Predictions of a model fitted to DFT for real and hypothetical materials (not simulated directly):

We ran ML-r2SCAN, quasi-harmonic to first order on orthorhombic CaB2O14 in Cmmm and found that its average linear CTE at 300 K (r2SCAN) is 29.8 ppm/°C.

We ran ML-r2SCAN on tetragonal Fe2CoAl in I4mm and found that its αV/3 at 300 K is 11.3 ppm/°C.

We ran ML-r2SCAN, quasi-harmonic to first order on Hf6Zr8Ga6N5 in P-6 and found that its average linear CTE at 300 K (r2SCAN) is 7.5 ppm/°C.

We ran ML-r2SCAN, quasi-harmonic to first order on tetragonal La2Pd4GePt3 in P4mm and found that its average linear CTE at 300 K (r2SCAN) is 11.2 ppm/°C.

When tetragonal Cd4ZnTe5 in I-4 is calculated with ML-r2SCAN, quasi-harmonic to first order, the average linear CTE at 300 K (r2SCAN) is 6.3 ppm/°C.

When monoclinic P3Zn4 in C2/m is calculated with ML-r2SCAN, quasi-harmonic to first order, the average linear CTE at 300 K (r2SCAN) is 13.1 ppm/°C.

We ran ML-r2SCAN, quasi-harmonic to first order on monoclinic Sm2MoO6 in P2/c and found that its average linear CTE at 300 K (r2SCAN) is 8.8 ppm/°C.

We ran ML-r2SCAN, quasi-harmonic to first order on orthorhombic TaO in Pmma and found that its average linear CTE at 300 K (r2SCAN) is 5.4 ppm/°C.

We ran ML-r2SCAN, quasi-harmonic to first order on monoclinic Si26BC24N in Pm and found that its average linear CTE at 300 K (r2SCAN) is 2.7 ppm/°C.

When CaSi2Ni6P2 in P2 is calculated with ML-r2SCAN, quasi-harmonic to first order, the average linear CTE at 300 K (r2SCAN) is 11.6 ppm/°C.

We ran ML-r2SCAN on triclinic Ba3TiSn2O9 in P-1 and found that its αV/3 at 300 K is 9.0 ppm/°C.

When hexagonal Nb2AlB in P63/mmc is calculated with ML-r2SCAN, the αV/3 at 300 K is 6.3 ppm/°C.

We ran ML-r2SCAN on In2Ge2O7 in C2/m and found that its αV/3 at 300 K is 3.0 ppm/°C.

When tetragonal Nb3Au2 in I4/mmm is calculated with ML-r2SCAN, the αV/3 at 300 K is 8.8 ppm/°C.

We ran ML-r2SCAN, quasi-harmonic to first order on tetragonal Ba2SrGa2O6 in I4/mmm and found that its average linear CTE at 300 K (r2SCAN) is 12.4 ppm/°C.

We ran ML-r2SCAN, quasi-harmonic to first order on cubic NaAu in Fm-3m and found that its average linear CTE at 300 K (r2SCAN) is 36.5 ppm/°C.